# Neural-network predictions for known or invented materials (not simulated directly)

Calculations on MoB/GaN(0001) with ML-r2SCAN with HSE06 band edges (remark: this method failed a lab check) yield an Ec − EF at the interface of 1.32 eV. With ML-r2SCAN with HSE06 band edges, we obtain for PtBi2/H-terminated diamond(110) (remark: this method failed a lab check) an Ec − EF at the interface of 4.91 eV. With ML-r2SCAN with HSE06 band edges, we obtain for ErAu/AlGaAs2(110) (remark: this method failed a lab check; 4f levels left out) an Ec − EF at the interface of 0.73 eV. Calculations on ScPd/AlGaN2(000-1) with ML-r2SCAN with HSE06 band edges (remark: this method failed a lab check) yield an Ec − EF at the interface of 1.52 eV. Calculations on SrVO3/SiGe(110) with ML-r2SCAN with HSE06 band edges (remark: this method failed a lab check) yield an Ec − EF at the interface of 0.68 eV. With ML-r2SCAN with HSE06 band edges, we obtain for Pt3Pb/Si(111), with Au segregated at the interface (remark: this method failed a lab check) an Ec − EF at the interface of 0.68 eV. With ML-r2SCAN with HSE06 band edges, we obtain for YCu2 on ZnSe(001) (remark: this method failed a lab check) an Ec − EF at the interface of 0.56 eV. Calculations on CuSe2/β-Ga2O3(100) with ML-r2SCAN with HSE06 band edges (remark: this method failed a lab check) yield an Ec − EF at the interface of 1.31 eV. With ML-r2SCAN with HSE06 band edges, we obtain for YRh5 on β-Ga2O3(100) (remark: this method failed a lab check) an Ec − EF at the interface of 0.33 eV. Calculations on RhBi/Si(100), with P segregated at the interface with ML-r2SCAN with HSE06 band edges (remark: this method failed a lab check) yield an Ec − EF at the interface of 0.50 eV. With ML-r2SCAN with HSE06 band edges, we obtain for Er5Si3/H-terminated diamond(100) (remark: this method failed a lab check; 4f levels left out) an Ec − EF at the interface of 3.99 eV. Calculations on V3Rh/Si(111) with ML-r2SCAN with HSE06 band edges (remark: this method failed a lab check) yield an Ec − EF at the interface of 0.52 eV. Calculations on HfGe2/O-terminated diamond(111) with ML-r2SCAN with HSE06 band edges (remark: this method failed a lab check) yield an Ec − EF at the interface of 3.49 eV. Calculations on WGe2 on Si(001) with ML-r2SCAN with HSE06 band edges (remark: this method failed a lab check) yield an Ec − EF at the interface of 0.52 eV. Calculations on YGa6/InGaP2(110) with ML-r2SCAN with HSE06 band edges (remark: this method failed a lab check) yield an Ec − EF at the interface of 0.71 eV. Calculations on ZrCu5/H-terminated diamond(111) with ML-r2SCAN with HSE06 band edges (remark: this method failed a lab check) yield an Ec − EF at the interface of 4.53 eV. Calculations on LaRh3/AlN(000-1) with ML-r2SCAN with HSE06 band edges (remark: this method failed a lab check) yield an Ec − EF at the interface of 3.15 eV. With ML-r2SCAN with HSE06 band edges, we obtain for Ir/CdS(000-1) (remark: this method failed a lab check) an Ec − EF at the interface of 0.33 eV. With ML-r2SCAN with HSE06 band edges, we obtain for YIn3/CdZnTe2(001) (remark: this method failed a lab check) an Ec − EF at the interface of 0.26 eV. With ML-r2SCAN with HSE06 band edges, we obtain for RhGe/AlGaN2(0001) (remark: this method failed a lab check) an Ec − EF at the interface of 1.79 eV. Calculations on ZrPd3/GaAs(100) with ML-r2SCAN with HSE06 band edges (remark: this method failed a lab check) yield an Ec − EF at the interface of 0.64 eV. Calculations on NiAs2/diamond(100) with ML-r2SCAN with HSE06 band edges (remark: this method failed a lab check) yield an Ec − EF at the interface of 4.37 eV. With ML-r2SCAN with HSE06 band edges, we obtain for HfGe/AlP(001) (remark: this method failed a lab check) an Ec − EF at the interface of 0.49 eV. Calculations on ScPd/CdS(0001) with ML-r2SCAN with HSE06 band edges (remark: this method failed a lab check) yield an Ec − EF at the interface of -0.28 eV.